Within ML-DFT-HSE06, trigonal SrMgFe4O8 (P-31m, No. 162) is found to have an estimated least direct gap of 4.41 eV.

Within ML-DFT-HSE06, orthorhombic BaLa2TiN4 (Cmcm, No. 63) is found to have an estimated least direct gap of 2.02 eV.

monoclinic C18H20 (P21/c, No. 14) was studied in ML-DFT-HSE06, where its estimated least direct gap equals 4.51 eV.

Within ML-DFT-r2SCAN, monoclinic NaTl(SO4)2 (P21/m, No. 11) is found to have an estimated least direct gap of 2.56 eV.

tetragonal Ge4ZrO4Se6 (I-4, No. 82) was studied in ML-DFT-HSE06, where its estimated least direct gap equals 2.76 eV.

Within ML-DFT-HSE06, monoclinic Ca2GaSnN3 (Cm, No. 8) is found to have an estimated least direct gap of 2.26 eV.

AgRu2(PO4)3 (C2/m) was studied in ML-DFT-r2SCAN, where its estimated least direct gap equals 0.45 eV.

Within ML-r2SCAN+rVV10, rhombohedral AcAlO3 (R-3, No. 148) is found to have an estimated least direct gap of 4.86 eV.

Within ML-r2SCAN+rVV10, Cs6Np4TlInS12 (Pn-3) is found to have an estimated least direct gap of 0.63 eV.

Cr2CdPb3F18 (R3m) was studied in ML-DFT-r2SCAN, where its estimated least direct gap equals 0.50 eV.

Within ML-r2SCAN+U, monoclinic FeVF5 (C2/c, No. 15) is found to have an estimated least direct gap of 1.30 eV.

Within ML-r2SCAN+rVV10, tetragonal Rb2HgGeSe4 (I-42m, No. 121) is found to have an estimated least direct gap of 1.92 eV.

Within ML-r2SCAN+U, triclinic Li2Mn6VMo3O12 (P-1, No. 2) is found to have an estimated least direct gap of 1.28 eV.

Within ML-DFT-HSE06, cubic Ca3Dy2Ti3O12 (Ia-3d, No. 230) (remark: 4f levels left out) is found to have an estimated least direct gap of 5.46 eV.

ZnGa2TeO6 (C2/c) was studied in ML-DFT-r2SCAN, where its estimated least direct gap equals 3.37 eV.

Within ML-DFT-r2SCAN, monoclinic PbSnS4 (P2/c, No. 13) is found to have an estimated least direct gap of 0.78 eV.

triclinic Cs9Mg8Zn3Sb4O27 (P1, No. 1) was studied in ML-r2SCAN+U, where its estimated least direct gap equals 0.74 eV.

Within ML-DFT-r2SCAN, triclinic LaYGe2N6 (P1, No. 1) is found to have an estimated least direct gap of 2.51 eV.

Hf3Te3H4C9S16 (C2/c) was studied in ML-DFT-r2SCAN, where its estimated least direct gap equals 1.51 eV.

Within ML-DFT-r2SCAN, tetragonal YbCoO3 (P4/nmm, No. 129) is found to have an estimated least direct gap of 0.42 eV.

tetragonal PbVO4 (P-421m, No. 113) was studied in ML-r2SCAN+U, where its estimated least direct gap equals 0.89 eV.

monoclinic Sr4Al6O13 (C2, No. 5) was studied in ML-DFT-r2SCAN, where its estimated least direct gap equals 4.03 eV.

monoclinic KTbH3ScP2O10 (C2, No. 5) was studied in ML-DFT-r2SCAN (remark: 4f levels left out), where its estimated least direct gap equals 5.79 eV.

Within ML-DFT-r2SCAN, tetragonal Ca2Sb2O7 (P41212, No. 92) is found to have an estimated least direct gap of 2.74 eV.

monoclinic Ba4AlNbO8 (P21/c, No. 14) was studied in ML-DFT-HSE06, where its estimated least direct gap equals 4.75 eV.

Within ML-DFT-HSE06, KSr2TeO6 (Cmc21) is found to have an estimated least direct gap of 1.60 eV.

monoclinic TlBi24Ga7O48 (Cm, No. 8) was studied in ML-r2SCANh, where its estimated least direct gap equals 2.95 eV.

Within ML-DFT-r2SCAN, Cs3MnCuSnF10 (P42/nnm) is found to have an estimated least direct gap of 0.65 eV.

Within ML-DFT-r2SCAN, monoclinic Nb8B8O31S (Cm, No. 8) is found to have an estimated least direct gap of 2.04 eV.

Within ML-DFT-HSE06, orthorhombic BaPbS3 (Pnma, No. 62) is found to have an estimated least direct gap of 1.16 eV.

Within ML-DFT-HSE06, monoclinic Ca2NbWO6 (P21/c, No. 14) is found to have an estimated least direct gap of 1.33 eV.

CdZnAsCl (Pna21) was studied in ML-DFT-HSE06, where its estimated least direct gap equals 2.06 eV.